Estimated by a model fitted to DFT

* 4H-SiC, Al at a Si site paired with a Na_i interstitial: estimated HSE06 energy released by the reaction Al_Si(-1) + Na_i(+1) → Al_Si–Na_i(0) 0.63 eV